According to ML-r2SCAN meta-GGA, CoN3Ra3 (space group P63/m, #176) (remark: without LO-TO splitting) has a top zone-centre optical mode of 650 cm⁻¹. At the ML-r2SCAN+rVV10 level, GeLa5S4 (space group I4/m, #87) (remark: without LO-TO splitting) shows a top zone-centre optical mode of 247 cm⁻¹. At the ML-r2SCAN meta-GGA level, MnS3Zr (space group R-3, #148) (remark: without LO-TO splitting) shows a top zone-centre optical mode of 340 cm⁻¹. According to ML-r2SCAN+U, Ag2MnO6U (space group R3, #146) (remark: without LO-TO splitting) has a top zone-centre optical mode of 717 cm⁻¹. At the ML-r2SCAN meta-GGA level, AgHfS4Y (space group Imma, #74) (remark: without LO-TO splitting) shows a top zone-centre optical mode of 352 cm⁻¹. According to ML-HSE06 hybrid DFT, Ga2Ge2O7 (space group C2/c, #15) (remark: without LO-TO splitting) has a top zone-centre optical mode of 985 cm⁻¹. At the ML-r2SCAN meta-GGA level, O6TaTiV (space group P42nm, #102) (remark: without LO-TO splitting) shows a top zone-centre optical mode of 831 cm⁻¹. At the ML-PBEsol+U level, Bi2CdNa4O12Zn (space group I4/mmm, #139) (remark: without LO-TO splitting) shows a top zone-centre optical mode of 753 cm⁻¹. At the ML-r2SCAN meta-GGA level, CrKLiO4 (space group Pna21, #33) (remark: without LO-TO splitting) shows a top zone-centre optical mode of 992 cm⁻¹. At the ML-r2SCAN meta-GGA level, Na4Sb3 (space group Cmcm, #63) (remark: without LO-TO splitting) shows a top zone-centre optical mode of 204 cm⁻¹. At the ML-r2SCAN+U level, GaIrO6Pt (space group P-31c, #163) (remark: without LO-TO splitting) shows a top zone-centre optical mode of 696 cm⁻¹. At the ML-r2SCAN+rVV10 level, InGaAl2Sb4 (space group P-42m) (remark: without LO-TO splitting) shows a top zone-centre optical mode of 320 cm⁻¹. At the ML-r2SCAN+rVV10 level, MnNi3O4 (space group I4/mmm, #139) (remark: without LO-TO splitting) shows a top zone-centre optical mode of 515 cm⁻¹. At the ML-r2SCAN meta-GGA level, BeGaGe4HNa4O13 (space group P1, #1) (remark: without LO-TO splitting) shows a top zone-centre optical mode of 2552 cm⁻¹. At the ML-r2SCAN meta-GGA level, As2Gd5IO6S4 (space group C2, #5) (remark: without LO-TO splitting) shows a top zone-centre optical mode of 645 cm⁻¹. At the ML-r2SCAN+U level, lanthanum yttriate (space group P21/m, #11) (remark: without LO-TO splitting) shows a top zone-centre optical mode of 601 cm⁻¹. At the ML-r2SCANh level, CuGePS (space group Pca21) (remark: without LO-TO splitting) shows a top zone-centre optical mode of 428 cm⁻¹. At the ML-r2SCAN+U level, As3Ca2Co3KO12 (space group P2, #3) (remark: without LO-TO splitting) shows a top zone-centre optical mode of 863 cm⁻¹. According to ML-r2SCAN meta-GGA, B2Na2O6Pb (space group R-3, #148) (remark: without LO-TO splitting) has a top zone-centre optical mode of 1256 cm⁻¹. At the ML-r2SCAN meta-GGA level, CdPtRhS4 (space group Imma, #74) (remark: without LO-TO splitting) shows a top zone-centre optical mode of 377 cm⁻¹. At the ML-r2SCAN+U level, CrF5Sc (space group C2/c, #15) (remark: without LO-TO splitting) shows a top zone-centre optical mode of 611 cm⁻¹. According to ML-r2SCAN+U, K2CrCl5·H2O (space group Pnma, #62) (remark: without LO-TO splitting) has a top zone-centre optical mode of 3655 cm⁻¹. At the ML-r2SCAN+rVV10 level, AuCl4Mo (space group Pbca, #61) (remark: without LO-TO splitting) shows a top zone-centre optical mode of 370 cm⁻¹. At the ML-r2SCAN+U level, CoLiO4Si (space group Pnma, #62) (remark: without LO-TO splitting) shows a top zone-centre optical mode of 1022 cm⁻¹. According to ML-r2SCAN+rVV10, AlCs4Mn2Na3Se15Sn4 (space group P41, #76) (remark: without LO-TO splitting) has a top zone-centre optical mode of 327 cm⁻¹. According to ML-r2SCAN+rVV10, matlockite-type strontium fluoride iodide (remark: without LO-TO splitting) has a top zone-centre optical mode of 292 cm⁻¹. At the ML-r2SCAN+U level, CsBaPO4 (space group P21/m) (remark: without LO-TO splitting) shows a top zone-centre optical mode of 1037 cm⁻¹. At the ML-r2SCAN meta-GGA level, Na4O5W (space group C2/m, #12) (remark: without LO-TO splitting) shows a top zone-centre optical mode of 795 cm⁻¹. At the ML-r2SCAN meta-GGA level, Al2Co12S24Zn3 (space group I-4m2, #119) (remark: without LO-TO splitting) shows a top zone-centre optical mode of 463 cm⁻¹. At the ML-HSEsol level, MgSSeZn (space group R3m, #160) (remark: without LO-TO splitting) shows a top zone-centre optical mode of 345 cm⁻¹. According to ML-r2SCAN+U+rVV10, Cl6CrK3 (space group R-3c, #167) (remark: without LO-TO splitting) has a top zone-centre optical mode of 326 cm⁻¹. According to ML-r2SCAN+rVV10, Co2Sb3As3 (space group Cmme) (remark: without LO-TO splitting) has a top zone-centre optical mode of 300 cm⁻¹.